Estimated by a model fitted to DFT

The Re_Zr-Sr_Si pair in zircon (ZrSiO4) was studied in estimated HSE06, where its binding energy when E_F lies at mid-gap equals 1.52 eV.
Within estimated HSE06, Fe replacing a Mg atom paired with Ga on the Mg site in rock-salt MgO is found to have a pair binding energy (Fe_Mg(0) + Ga_Mg(-1) → Fe_Mg–Ga_Mg(-1)) of 0.44 eV.